Neural-network predictions for real and hypothetical materials (not calculations)

With ML-r2SCAN meta-GGA, we obtain for neutral V_Zr in Zr6TaNb2C2N7 in R-3m (Zr-rich) an E_f of 2.97 eV. Calculations on amorphous Sr68Si32 oxynitride with 10% N with ML-r2SCAN meta-GGA (remark: a learned potential made the glass) yield an energy of formation of -2.92 eV/atom.